Surrogate-model predictions

1. zinc-blende GaAs (F-43m), Si on Ga's site next to interstitial Li: estimated HSE binding energy (positive if they attract) (between neutral defects) -0.13 eV
2. monoclinic ZrO2 (P21/c), Al on Zr's site next to B on Zr's site: ML-predicted HSE binding energy (positive if they attract) (between neutral defects) 1.39 eV